The ML-estimated highest optical phonon frequency of SrSbO3 is generally given as 752 cm-1.